Machine-learning estimates, not calculations

ML-predicted HSE06 predicts that Al on Si's site next to Cl on C's site in 4H-SiC (remark: shallow levels aren't counted) has a transition level above valence band (+2/+1) of 2.24 eV.
ML-predicted HSE06 predicts that Sr on Ga's site next to Y on Ga's site in CuAu-I ordered InGaAs2 (an ordered alloy) has a complex binding energy with E_F at the conduction band's bottom of -0.11 eV.
estimated HSE06 predicts that P on the Si site beside Ge replacing a Si atom in α-quartz SiO2 has a binding energy (positive if they attract) (Fermi level at the conduction band's bottom) of 0.53 eV.
ML-predicted HSE06 gives a complex of substitutional F on the O sublattice and interstitial Cu in litharge-type SnO a neutral binding energy of -0.19 eV.
surrogate HSE06 gives one N atom in an interstitial position in the first coordination shell of the W-on-Ga substitution in hexagonal GaN an equilibrium binding energy at the valence band's top of -1.69 eV.
ML-predicted HSE06 gives Si(i) in charge state -2 in HfZrO4 (space group Pc) (ordered ferroelectric) a kinetic barrier to long-range diffusion of 1.03 eV.
ML-HSE06 predicts that the Cr_i-Na_i complex in β-Ga2O3 (remark: shallow levels aren't counted) has an energy of the +4/+3 transition above the valence band top of 1.04 eV.
surrogate HSE06 predicts that F at an interstitial site paired with the Li_i defect at nearest-neighbour distance in diamond-cubic Ge (space group Fd-3m) has a binding energy for all-neutral constituents of 1.3 eV.
surrogate HSE06 gives the H_i defect and the Sn-on-Ti substitution on neighbouring sites in rutile (TiO2) a E_B (neutral) of -0.07 eV.
ML-estimated HSE06 gives substitutional O on the As sublattice paired with Re substituting for Ga in zinc-blende GaAs a binding energy (positive if they attract) (O_As(-1) + Re_Ga(0) → O_As–Re_Ga(-1)) of 0.8 eV.
ML-HSE06 gives Be substituting for Zn in the first coordination shell of Ta substituting for Zn in InGaZnO4 (space group P2/m) (an ordered alloy) a fixed-charge binding energy (q = +2) of 0.24 eV.
surrogate HSE06 predicts that C at an O site paired with a Hf atom occupying a Sr site in tetragonal SrTiO3 (remark: shallow levels aren't counted) has a +6/+2 ionization level above the VBM of 2.55 eV.
ML-HSE06 predicts that the first-neighbour pair formed by Ti at a site normally held by In and one Ti atom in place of a host In atom in bixbyite In2O3 (space group Ia-3) has a complex binding energy, Ti_In(+1) + Ti_In(+1) → Ti_In–Ti_In(+2) of -0.25 eV.
estimated HSE06 gives a complex of C at a site normally held by S and one Ni atom in an interstitial position at nearest-neighbour separation in molybdenite (MoS2) (space group P63/mmc) an energy lowering upon pairing, C_S(-1) + Ni_i(+1) → C_S–Ni_i(0) of 1.3 eV.
surrogate HSE06 gives N on O's site next to interstitial Zr in monoclinic ZrO2 (space group P21/c) a neutral binding energy of 3.65 eV.
estimated HSE06 predicts that one Na atom in place of a host In atom immediately neighbouring the N-on-P substitution in zinc-blende InP has a binding energy for E_F pinned at the conduction band's bottom of 0.59 eV.
ML-estimated HSE06 gives the Re_Si substitutional defect with a single Si atom replacing N as its nearest neighbour in beta-Si3N4 a binding energy for Re_Si(+1) + Si_N(-1) → Re_Si–Si_N(0) of 2.72 eV.
ML-predicted HSE06 gives a nearest-neighbor pair of a Ga atom occupying a Zn site and B replacing a Zn atom in wurtzite ZnO (space group P63mc) a binding energy with pair and constituents neutral of -0.47 eV.
ML-predicted HSE06 gives the Co_i-Hf_i pair in monoclinic HfO2 a binding energy (positive if they attract) (between neutral defects) of 0.9 eV.
ML-HSE06 gives a complex of Be at a La site and Ta in place of one La atom in hexagonal La2O3 a defect-pair binding energy for Be_La(-2) + Ta_La(-2) → Be_La–Ta_La(-4) of 0.26 eV.
estimated HSE06 gives the F_i-Fe_i pair in α-Al2O3 (space group R-3c) a binding energy (positive if they attract) (F_i(0) + Fe_i(+3) → F_i–Fe_i(+3)) of 0.49 eV.
ML-predicted r2SCAN predicts that mobile interstitial Br [+1] in Sc2O3 (bixbyite) has a migration barrier of 1.53 eV.
ML-estimated HSE06 predicts that one Ga atom in place of a host Al atom directly beside Cu substituting for La in rhombohedral LaAlO3 has a binding energy (positive if they attract) (Cu_La(0) + Ga_Al(0) → Cu_La–Ga_Al(0)) of 0.18 eV.
surrogate HSE06 gives substitutional Zr on the Al site adjacent to Nb substituting for Al in zinc-blende AlAs a charge-conserving binding energy for Nb_Al(+2) + Zr_Al(+1) → Nb_Al–Zr_Al(+3) of -0.54 eV.
ML-estimated r2SCAN gives Zr(i) with charge +1 in zinc-blende ZnS a long-range migration barrier of 1.13 eV.
surrogate HSE06 gives Mn on Si's site next to N on O's site in zircon, ZrSiO4 a binding energy of the complex formed via Mn_Si(+1) + N_O(+4) → Mn_Si–N_O(+5) of 0.42 eV.
estimated r2SCAN predicts that Sc(i) in the +1 charge state in bixbyite Y2O3 has a hopping barrier for long-range diffusion of 1.61 eV.
ML-predicted HSE06 gives F substituting for Si paired with a Si_i interstitial in silicon a fixed-charge binding energy (q = +1) of 4.2 eV.
surrogate HSE06 predicts that substitutional tin on the magnesium sublattice paired with a K_i interstitial in periclase (MgO) (remark: shallow levels aren't counted) has a 0/-1 level, VBM-referenced of 6.26 eV.
ML-r2SCAN gives vacancy-mediated rhenium diffusion in ZrN (space group Fm-3m) (rock-salt, on Zr's site, paired with a vacancy of Zr) a migration barrier of 4.01 eV.
surrogate HSE06 gives Hf on Si's site next to interstitial H in orthorhombic Si2N2O a binding energy (positive if they attract) (Hf_Si(0) + H_i(+1) → Hf_Si–H_i(+1)) of 0.48 eV.